Estimates, from a fitted model

Columns: ML-estimated microhardness [HV]; ML-estimated formation enthalpy [eV/atom]
ZrScTaNbHfC5 is 2580 -0.9
Ti2Al0.83Ga0.17Ge is 669 -0.60
CrYFePdCu is 435 -0.26
LaN0.846Al0.094 is 790 -1.5
CoSc4C3 is 1196 -0.73
Ti0.43V0.57 is 357 -0.01
Zr0.89Y0.11O1.926 (Fm-3m, no. 225) is 1620 -3.8
AlSe2B2 is 655 -0.60